ML estimates for materials that may not exist

## Y4AuGa3 [Pmm2]
ML-r²SCAN results
plasma frequency along the direction where it is lowest: 1.57 eV

## Sc3Sn3B2Mo4Pt6 [P-4]
ML-r²SCAN results
plasma frequency along the direction where it is lowest: 1.21 eV